A fitted model's guesses for known or invented materials (not first-principles results).

## Ca2Ge13H22O5 in P2_1, no. 4
ML-r2SCAN results
Eg (r2SCAN, no SOC): 2.53 eV